Approximate values from a learned model for possibly hypothetical materials.

tetragonal Ag2 Ge1 Mn1 Te4 in I-42m; ML-HSE06; predicted energy gap: 0.77 eV
InAs₀.₉₃₇₅P₀.₀₆₂₅/Si₀.₁₂₅Ge₀.₈₇₅ heterojunction, strained to InP (001); ML-HSE06 + spin-orbit coupling (remark: this method failed a lab check); band offset VBM(InAs₀.₉₃₇₅P₀.₀₆₂₅) − VBM(Si₀.₁₂₅Ge₀.₈₇₅): -0.44 eV